Estimates for ideal, clean interfaces

formula	theory	remark	result
Im-3m Cr(110) on Fm-3m Pt(100)	ML-predicted r2SCAN+rVV10	-	ideal work of separation (W_sep) 5.77 J m-2
hexagonal ZrB₂ (101̄1) on a hexagonal WB₂ (0001) substrate	ML-predicted r2SCAN+rVV10	-	ideal work of separation (W_sep) 4.77 J m-2
WC-terminated ζ-Fe2N-structured W₂C (110)–Os (0001) interface	ML-predicted r2SCAN+rVV10	this method has passed no lab check, and failed one on pairs that react	separation work 4.73 J m-2
Pnma PdSi(101) on P63/mmc Re(0001)	ML-predicted r2SCAN+rVV10	-	ideal work of separation (W_sep) 3.69 J m-2
P4/nmm ZrSiSe(001) on P-4m2 Ga2AsP(001) [zincblende (100)]	ML-predicted r2SCAN+rVV10	this method failed a lab check: work of separation	ideal work of separation (W_sep) 0.29 J m-2
wurtz-stannite Cu₂MgSiSe₄ (110) on a cubic CaO (100) substrate	ML-predicted r2SCAN+rVV10	-	ideal work of separation (W_sep) 0.59 J m-2
bismite-structured Bi₂O₃ (1̄01)–Ni (001) interface	ML-predicted r2SCAN+rVV10	this method failed a lab check: a work of adhesion's change between two substrates	separation work 1.41 J m-2
hexagonal Pm (0001) on a cubic PbSe (111) substrate	ML-predicted r2SCAN+rVV10	this method failed a lab check: work of separation	ideal work of separation (W_sep) 1.92 J m-2